# Machine-learning estimates (not calculations)

Compound, Symmetry, Theory, Remark, Result
triclinic CuCd4O5, P-1, ML-r²SCAN+U, -, valence-band density-of-states effective mass 4.3 m_0
Na3Ag3P2, R-3m, ML-DD-r²SCANH with spin-orbit coupling, -, lowest direct band-to-band transition energy minus band gap in DD-r2SCANH 0.011 eV
Sn(100) on Si3N4(10−10) (β-silicon nitride structure), -, ML-r²SCAN+rVV10, this method failed a lab check, wetting angle 2 °
Zr3Ru2In, P4/mmm, ML-r²SCAN, -, Pugh ratio (K/G) 2.14
orthorhombic Sm3Cr2Si2, Cmcm, ML-r²SCAN, -, elastic tensor component C11 133 GPa
hexagonal IrCoPd, P-62m, ML-r²SCAN, -, imaginary dielectric function ε_2 (interband only) at 2 eV 32.3
trigonal CaGeV2O8, P-3, ML-HSE, -, estimated direct gap E_g^dir 4.82 eV
trigonal CsSbO3, P-31c, ML-r²SCAN+rVV10 and r²SCAN, -, Fröhlich coupling constant α for holes 8.8